# A fitted model's guesses for real and hypothetical materials (not calculations)

We ran ML-HSE06 with spin–orbit coupling on the In₀.₁₈₇₅Ga₀.₈₁₂₅As₀.₆₈₇₅Sb₀.₃₁₂₅–Al₀.₆₂₅Ga₀.₃₇₅As₀.₅Sb₀.₅ heterointerface, coherently strained to (110)-oriented In₀.₉₃₇₅Ga₀.₀₆₂₅P (remark: this method failed a lab check) and found that its valence-band offset (first layer minus the second layer) is 0.19 eV.

We ran ML-HSE06 with spin–orbit coupling on the InₓGa₁₋ₓAs (x = 0.75)–InₓAl₁₋ₓP (x = 0.75) heterointerface, coherently strained to (001)-oriented InP (remark: this method failed a lab check) and found that its valence-band offset (first layer minus the second layer) is 0.55 eV.

We ran ML-HSE06 with spin–orbit coupling on the In₀.₃₁₂₅Ga₀.₆₈₇₅As₀.₇₅Sb₀.₂₅–In₀.₈₇₅Al₀.₁₂₅As₀.₁₈₇₅P₀.₈₁₂₅ heterointerface, coherently strained to (001)-oriented InP (remark: this method failed a lab check) and found that its valence-band offset (first layer minus the second layer) is 0.67 eV.

When the Al₀.₈₇₅Ga₀.₁₂₅As₀.₃₁₂₅Sb₀.₆₈₇₅–In₀.₅Al₀.₅As₀.₃₇₅P₀.₆₂₅ heterointerface, coherently strained to (001)-oriented InP is calculated with ML-HSE06 with spin–orbit coupling (remark: this method failed a lab check), the valence-band offset (first layer minus the second layer) is 0.70 eV.

We ran ML-HSE06 with spin–orbit coupling on In0.125Al0.25Ga0.625N/Mg0.25Cd0.125Zn0.625O on GaN(0001) (remark: this method failed a lab check) and found that its valence-band offset (first layer minus the second layer) is 0.05 eV.

We ran ML-HSE06 with spin–orbit coupling on the Hg₀.₂₅Cd₀.₅₆₂₅Mg₀.₁₈₇₅Te–CdTe heterointerface, coherently strained to (001)-oriented CdS₀.₃₁₂₅Te₀.₆₈₇₅ (remark: this method failed a lab check) and found that its valence-band offset (first layer minus the second layer) is 0.01 eV.

When In0.5625Al0.4375As0.375P0.625/Ge on GaAs(001) is calculated with ML-HSE06 with spin–orbit coupling (remark: this method failed a lab check), the valence-band offset (first layer minus the second layer) is -0.96 eV.

When the In₀.₂₅Al₀.₇₅As₀.₁₂₅P₀.₈₇₅–InAs₁₋ₓPₓ (x = 0.625) heterointerface, coherently strained to (001)-oriented InP is calculated with ML-HSE06 with spin–orbit coupling (remark: this method failed a lab check), the valence-band offset (first layer minus the second layer) is -0.30 eV.